Machine-learning estimates, not calculations

c-silicon, complex of a vanadium interstitial and a substitutional indium impurity by ML-estimated HSE => complex binding energy (positive = bound) for In(Si)′ + vanadium(i)^•• → (In(Si)–vanadium(i))^• 1.12 eV
alpha-quartz silicon dioxide, fluorine–sodium complex (F(i)–Na(Si)) by ML-HSE => complex binding energy (positive = bound) for neutral defects 2.49 eV
h-boron nitride in P6_3/mmc, oxygen–manganese complex (O(i)–Mn(B)) by estimated HSE => complex binding energy (positive = bound) for Mn(B)^•• + O(i)^× → (Mn(B)–O(i))^•• 1.38 eV
wurtzite AlN in P63mc, Be on Al's site next to interstitial vanadium (V, which isn't a vacancy) by ML-predicted HSE => complex binding energy (positive = bound) for Be(Al)′ + vanadium(i)^••• → (Be(Al)–vanadium(i))^•• 2.89 eV
β-gallia, nitrogen–lanthanum complex (N(O)–La(Ga)) by ML-HSE => complex binding energy (positive = bound) for La(Ga)^× + N(O)^•• → (La(Ga)–N(O))^•• -0.07 eV
hexagonal lanthanum(III) oxide, silicon–nitrogen complex (Si(La)–N(O)) by ML-predicted HSE => complex binding energy (positive = bound) for N(O)^•••• + Si(La)^• → (N(O)–Si(La))^••••• 1.07 eV
tungstenite (tungsten disulphide) in P6_3/mmc, manganese–vacancy complex (Mn(i)–V(W)) by ML-estimated HSE => complex binding energy (positive = bound) for neutral defects 3.95 eV
monoclinic hafnium dioxide in P2_1/c, vacancy–aluminum complex (V(Hf)–Al(Hf)) by ML-HSE => complex binding energy (positive = bound) for Al(Hf)′ + V(Hf)′′ → (Al(Hf)–V(Hf))′′′ 0.76 eV
hexagonal gallium(III) nitride, hydrogen–chromium complex (H(i)–Cr(i)) by surrogate HSE => complex binding energy (positive = bound) for neutral defects 1.88 eV
monoclinic ZrO2 in P21/c, Ba on Zr's site next to Hf on Zr's site by surrogate HSE => complex binding energy (positive = bound) for neutral defects 0.04 eV
HfZrO4 (HZO) in Pc, manganese–vacancy complex (Mn(i)–V(O)), atomically ordered alloy by ML-estimated HSE => complex binding energy (positive = bound) for V(O)′ + Mn(i)′ → (V(O)–Mn(i))′′ 1.05 eV
cubic zinc(II) sulfide, tungsten–sodium complex (W(Zn)–Na(Zn)) by surrogate HSE => complex binding energy (positive = bound) for Na(Zn)′ + W(Zn)^• → (Na(Zn)–W(Zn))^× 0.54 eV